Surrogate-model predictions

Pb(100) on top of Th2N2Te(101) by ML-r2SCAN+rVV10 (remark: this method failed a lab check: work of separation) -> W_sep 0.7 J/m^2
interface between Pt3Sn(111) and molybdenum disilicide-type MoSi2(001) by ML-r2SCAN+rVV10 (remark: this method has passed no lab check, and failed one on pairs that react) -> W_sep 3.56 J/m^2